A fitted model's guesses for known or invented materials

We ran ML-r2SCAN on Sr3Y3Au (I41/a) and found that its ε″ (interband, 2 eV) is 11.9.